ML-r2SCAN+rVV10 with HSE06 band edges predicts that a Bi2Te3(0001)/InAs(110) junction has a valence band offset ΔE_v (positive if lower in InAs) of -0.44 eV.

ML-r2SCAN+rVV10 gives Rb2Th2CuNiS6 [Cc] a bulk modulus B_0 of 43.6 GPa.

ML-r2SCAN with HSE06 band edges predicts that the 6H-SiC(0001)/Mo3Si interface (remark: this method failed a lab check) has a φ_Bn of 0.94 eV.

ML-DFT (r2SCAN) gives the (001) surface plane of sodium silver mercury oxide NaAgHgO2 [P4/nmm] a surface energy σ of 0.34 J/m2.

ML-DFT (r2SCAN) predicts that the sodium lithium cerium sulfide NaLiCeS3 [C2/m] has a bulk modulus B_0 of 39.1 GPa.

ML-r2SCAN with HSE06 band edges predicts that Li on Ca's site in CaMgGe [Pnma] (remark: further charges may be stable) has an E(+/0) - E_VBM of 0.01 eV.

ML-DFT (r2SCAN) predicts that Cd2ZnGaTi2As5S [P1] has a bulk modulus B_0 of 69 GPa.

ML-DFT (r2SCAN) predicts that CaY2Au3 intermetallic [P4/mmm] has a free-carrier plasma frequency of 5.21 eV.